| Formula | Functional | Energy per unit interface area [J m⁻²] |
|---|---|---|
| Sc₃RuC₄–CdZnTe₂(001) interface | ML-r²SCAN | -0.26 |
| platinum dibismuthide–SiGe(110) interface | ML-r²SCAN | 0.60 |
| Pt₃Pb–silicon(100) interface | ML-r²SCAN | -2.21 |
| Zr3Cu4Si2 on InAlP2(001) | ML-r²SCAN | -0.03 |
| yttrium dicarbide–silicon(100) interface, with interfacial Bi | ML-r²SCAN | 0.44 |
| rhenium diboride–cadmium sulfide (0001) interface | ML-r²SCAN | 1.99 |
| hafnium diboride–CdZnTe₂(001) interface | ML-r²SCAN | 1.87 |
| MoIr–InAlAs₂(001) interface | ML-r²SCAN | 1.23 |